Estimated by a model fitted to DFT

α-quartz SiO2, Cr atom at an interstitial site beside an As atom occupying a Si site | ML-predicted HSE06 | binding energy of the pair in charge state +1 2.4 eV
molybdenite (MoS2) in P63/mmc, Ti_Mo substitution paired with a F_i interstitial | ML-estimated HSE06 | binding energy for E_F pinned at the conduction band's bottom -0.66 eV
wurtzite GaN in P63mc, F atom at an interstitial site beside Zr at a Ga site | ML-predicted HSE06 | binding energy (positive if they attract) (Zr_Ga(+1) + F_i(+1) → Zr_Ga–F_i(+2)) 0.04 eV
alpha-Al2O3 in R-3c, nearest-neighbour pair of Ca on the Al sublattice and one Te atom in place of a host O atom | ML-estimated HSE06 | binding energy of the +2 complex 2.42 eV